{"compound": "amorphous AsSbTeSe (atomic ratio As:Sb:Te:Se = 7:8:75:10)", "method": "an ML model of a learned potential", "density (d) [g/cm^3]": 5.7}
{"compound": "amorphous Sc23Si14.1O62.8", "method": "an ML model of a learned potential", "density (d) [g/cm^3]": 3.2}
{"compound": "amorphous SnAsSbSeS (atomic ratio Sn:As:Sb:Se:S = 9:8:43:7:33)", "method": "an ML model of a learned potential", "density (d) [g/cm^3]": 5.0}
{"compound": "amorphous AsS (atomic ratio As:S = 31:69)", "method": "an ML model of a learned potential", "density (d) [g/cm^3]": 2.7}
{"compound": "amorphous GeAsSbSeS (atomic ratio Ge:As:Sb:Se:S = 8:26:15:45:6)", "method": "an ML model of a learned potential", "density (d) [g/cm^3]": 4.5}
{"compound": "amorphous AsSeS (atomic ratio As:Se:S = 21:21:58)", "method": "an ML model of a learned potential", "density (d) [g/cm^3]": 3.0}
{"compound": "amorphous GaAsSe (atomic ratio Ga:As:Se = 30:7:63)", "method": "an ML model of a learned potential", "density (d) [g/cm^3]": 4.5}
{"compound": "amorphous AsSeS (atomic ratio As:Se:S = 15:70:15)", "method": "an ML model of a learned potential", "density (d) [g/cm^3]": 3.8}
{"compound": "amorphous Ta12.5Si10.5La8.2Al1.6O67.1", "method": "an ML model of a learned potential", "density (d) [g/cm^3]": 5.5}
{"compound": "amorphous As57Mg19Sc14Y10 oxide", "method": "an ML model of a learned potential", "density (d) [g/cm^3]": 3.9}
{"compound": "amorphous Ga44Te56", "method": "an ML model of a learned potential", "density (d) [g/cm^3]": 5.0}
{"compound": "amorphous Si16.9Al12.4Ta8.3O40.5N21.8", "method": "an ML model of a learned potential", "density (d) [g/cm^3]": 4.2}
{"compound": "amorphous SiAsTe (atomic ratio Si:As:Te = 9:25:66)", "method": "an ML model of a learned potential", "density (d) [g/cm^3]": 5.2}
{"compound": "amorphous GeAsS (atomic ratio Ge:As:S = 37:17:46)", "method": "an ML model of a learned potential", "density (d) [g/cm^3]": 3.5}
{"compound": "amorphous Si30.7Sr5.4O58.2N5.8", "method": "an ML model of a learned potential", "density (d) [g/cm^3]": 2.7}
{"compound": "amorphous SiAsTe (atomic ratio Si:As:Te = 7:25:68)", "method": "an ML model of a learned potential", "density (d) [g/cm^3]": 5.3}
{"compound": "amorphous Si53Al47 oxynitride with 40% N", "method": "an ML model of a learned potential", "density (d) [g/cm^3]": 2.8}
{"compound": "amorphous Sr13.4Si12.1Al8.4Mg7.9O58.2", "method": "an ML model of a learned potential", "density (d) [g/cm^3]": 3.4}
{"compound": "amorphous SiTeSe (atomic ratio Si:Te:Se = 9:10:81)", "method": "an ML model of a learned potential", "density (d) [g/cm^3]": 4.0}
{"compound": "amorphous Si17Ta11.2La3.9O67.9", "method": "an ML model of a learned potential", "density (d) [g/cm^3]": 4.5}
{"compound": "amorphous Al78Ta18Te4 oxide", "method": "an ML model of a learned potential", "density (d) [g/cm^3]": 4.3}
{"compound": "amorphous GaGeAsTe (atomic ratio Ga:Ge:As:Te = 9:19:24:48)", "method": "an ML model of a learned potential", "density (d) [g/cm^3]": 5.2}
{"compound": "amorphous gallium-arsenic-sulfur (11 at.% Ga, 13 at.% As and 76 at.% S)", "method": "an ML model of a learned potential", "density (d) [g/cm^3]": 2.6}
{"compound": "amorphous Si20.8Al7.9La7.2O64.2", "method": "an ML model of a learned potential", "density (d) [g/cm^3]": 3.2}